Estimates, from a fitted model

For each compound: ML-estimated lattice constant a [nm]; ML-estimated formation enthalpy per atom [eV per atom]; ML-estimated thermal conductivity [W/(m K)]; ML-estimated Young's modulus [GPa]
Ba3SmIr2N9 (space group #194): 0.65 -0.55 3.50 110
RbNa2DyV2O8 (space group #164): 0.594 -2.71 2.12 74
Pr6FeBr10 (space group #76): 1.07 -1.83 0.68 30.9
Nd3MoCl3O6 (space group #176): 0.94 -3.04 1.56 117
LiZnGaF6 (space group #150): 0.514 -2.93 3.64 88
Ho2SbS2 (space group #139): 0.404 -1.87 13.5 71
Nd4TiFe (space group #216): 1.27 -0.06 0.85 47.3
Mn3.15Sn0.85 (space group P63/mmc): 0.564 -0.05 4.06 116
K2NaMgF6 (space group Fm-3m): 0.82 -3.22 2.97 63
CeCdGe (space group P63/mmc): 0.448 -0.64 1.89 96
PtO2Cl6 (space group #206): 0.91 -0.39 2.78 21.4
Ni0.94Zn0.06O (space group Fm-3m): 0.443 -1.27 15.7 225
Hf1.85Fe0.15AgSb3 (space group #115): 0.411 -0.42 11.6 112
Cs2CuCl2.15Br1.85 (space group #139): 0.585 -1.60 0.72 15.8
Ga6SnAs4Br6 (space group #198): 0.92 -0.72 1.21 38.5
Ce3Cl3NbO6 (space group #176): 0.82 -3.36 1.79 128
Nd2Zr1.27Ce0.73O7 (space group #227): 0.98 -3.80 2.18 200
ZrAsSe (space group P4/nmm): 0.381 -1.24 3.42 143
MgLi2Fe2Ge2 (space group #166): 0.518 -0.26 5.6 101
Gd2CSe (space group #194): 0.398 -1.34 4.36 132
Cd0.05Sr0.95F2 (space group #225): 0.617 -4.13 4.50 89
CeRh3Si (space group #221): 0.443 -0.95 3.24 147
Sc6CoBi2 (space group #189): 0.81 -0.61 2.72 99
SrCo1.99Cu0.01As2 (space group #139): 0.395 -0.62 12.7 94